Note that the room-temperature ML-estimated fundamental gap of Rb2NaYCl6 is 6.58 electronvolts.
The ML-estimated band gap of Ca3.48Ho0.52Bi3 is 0.29 eV (room temperature).
This thesis concerns Sr2MgMoS6, which has an ML-estimated fundamental gap of 0.51 eV.
What's the ML-estimated band-gap energy of InSb2O4Br? It's 1.05 eV.
Answer: the room-temperature ML-estimated energy gap of KTa3S2O12 is 2.57 eV.
The ML-estimated energy gap of Mo0.9W0.1Se2 (P63/mmc) is roughly 1.27 eV.
Hint: As2K2O19Se4Ta2 has an ML-estimated band gap of 4.39 eV.
ML-estimated forbidden gap [P0.3Ge0.7] = 0.54 eV
The tabulated ML-estimated band gap of Cs6InP3 is 0.85 eV.
TlAg9S5; ML-estimated band gap; 1.2 eV
The room-temperature ML-estimated band gap of Dy3Si2Cd2P4Sb3 is 0.18 eV.
Example 2.3. Ge2SeO has an ML-estimated band gap of 2.15 eV.